Surrogate-model predictions (not first-principles results):

## Pd3Cu on top of a-HfO2
ML-r2SCAN results
remark: a learned potential made the glass
unrelaxed work of separation: 1.36 J/m²

## IrV on top of a-ZrO2
ML-r2SCAN results
remark: a learned potential made the glass
unrelaxed work of separation: 3.32 J/m²

## largely disordered AlZr on top of a-Al2O3
ML-r2SCAN results
remark: a learned potential made the glass
unrelaxed work of separation: 2.75 J/m²

## Sr on amorphous Al2O3
ML-r2SCAN results
remark: a learned potential made the glass
unrelaxed work of separation: 2.55 J/m²

## crystalline Ni3W on top of a-HfO2
ML-r2SCAN results
remark: a learned potential made the glass
unrelaxed work of separation: 2.40 J/m²

## Ir3Ni on top of a-HfO2
ML-r2SCAN results
remark: a learned potential made the glass
unrelaxed work of separation: 1.93 J/m²

## Hf3Pd on top of a-ZrO2, with 7 O/nm² at the interface
ML-r2SCAN results
remark: a learned potential made the glass
unrelaxed work of separation: 3.92 J/m²

## crystalline Mo3TiN4 on top of a-Al2O3
ML-r2SCAN results
remark: a learned potential made the glass
unrelaxed work of separation: 1.44 J/m²